Machine-learning estimates for real and hypothetical materials

With ML-r2SCAN meta-GGA, we obtain for CsNp(CO3)2 in C2/c a ΔE to next VB (same spin) of 0.002 eV. Calculations on Al2Ge4OsPt2 in R3m with ML-r2SCAN meta-GGA yield a phonon free energy Fph(600 K) of -148 meV per atom. Calculations on ordered Hf0.75Ti0.25O2 in I-42m with ML-r2SCAN meta-GGA yield a wavenumber of the most intense infrared band of 487 cm-1. With ML-r2SCAN meta-GGA, we obtain for Li2ZnS2 in Ibam an electron polaron mass of 0.56 m_0. Calculations on Cs2Sn2NF9 in P-1 with ML-r2SCAN meta-GGA yield a cohesive energy per atom of 4.02 eV per atom. With ML-r2SCAN meta-GGA, we obtain for ThMn3Ga2 in P6/mmm a N(EF) including spin-orbit coupling of 0.627 per eV per atom. With ML-r2SCAN meta-GGA, we obtain for Ba5MgAg4 in P4/mmm an elastic stiffness C13 of 15 GPa. With ML-r2SCAN meta-GGA, we obtain for SrAlCrO4 in Pnma a maximum on-site magnetic moment of 2.36 Bohr magnetons. With ML-r2SCAN meta-GGA, we obtain for BaSO3 in P21/m (at 300 K) a 90% thermal conductivity accumulation frequency of 152 cm-1. Calculations on TiCrGaCuIrO8 in P3m1 with ML-r2SCAN+U yield a longitudinal acoustic velocity of 6.82 km/s. Calculations on Hf3CrAg3SnPd8 in I4/mmm with ML-r2SCAN meta-GGA yield a Debye temperature (ΘD) of 287 K. With ML-vdW-DF-cx, we obtain for Tl2As2TeSe2S in P-1 a density of 6.56 g/cm³.